Estimated by a model fitted to DFT

Calculations on Pm-3m ScPt3(110) on Pa-3 CuS2(110) with surrogate r2SCAN+rVV10 yield a work of separation of 2.54 J/m².

With surrogate r2SCAN+rVV10, we obtain for a tetragonal IrO₂(100)/rhombohedral BiFeO₃(11-20) stack (remark: this method failed a lab check: work of separation) a work of separation of 3.11 J/m².

Calculations on Pnnm Pd2B(010) on Fm-3m K2O(110) with surrogate r2SCAN+rVV10 (remark: this method failed a lab check: work of separation) yield a work of separation of 1.62 J/m².

With surrogate r2SCAN+rVV10, we obtain for an orthorhombic Cr₃C₂(101)/cubic YPt₃(110) stack a work of separation of 4.26 J/m².

Calculations on a cubic NiSi₂(110)/tetragonal OsAl₂(001) stack with surrogate r2SCAN+rVV10 (remark: this method failed a lab check: work of separation) yield a work of separation of 2.31 J/m².

With surrogate r2SCAN+rVV10, we obtain for the Bi(0001)/CuAl2-type Ta₂B(101) interface (remark: this method has passed no lab check, and failed one on pairs that react) a work of separation of 2.01 J/m².

Calculations on a tetragonal Mo₃B₂(110)/cubic Ta(100) stack with surrogate r2SCAN+rVV10 yield a work of separation of 5.86 J/m².

With surrogate r2SCAN+rVV10, we obtain for a cubic Ni(110)/hexagonal Lu(10-10) stack a work of separation of 4.57 J/m².

Calculations on a hexagonal Ta₄AlC₃(0001)/tetragonal TaAs(103) stack with surrogate r2SCAN+rVV10 yield a work of separation of 3.54 J/m².

Calculations on a tetragonal Zr₃Ge(100)/cubic Si(110) stack with surrogate r2SCAN+rVV10 (remark: this method failed a lab check: work of separation) yield a work of separation of 3.71 J/m².

With surrogate r2SCAN+rVV10, we obtain for a tetragonal NbIr(101)/tetragonal Ag₂BaGeS₄(001) stack (remark: this method failed a lab check: work of separation) a work of separation of 2.04 J/m².

Calculations on a rhombohedral As(0001)/cubic LaMg₃(100) stack with surrogate r2SCAN+rVV10 yield a work of separation of 1.55 J/m².